Machine-learning estimates, not calculations

zircon, ZrSiO4, nearest-neighbour pair of one Ga atom in place of a host Si atom and substitutional Sn on the Zr site; estimated HSE06 (remark: shallow levels aren't counted); +1/0 ionization level above the VBM: 0.24 eV
diamond-cubic Ge [Fd-3m], interstitial Mn directly beside O at an interstitial site; ML-HSE06 (remark: shallow levels aren't counted); transition level below conduction band (+2/+1): 0.63 eV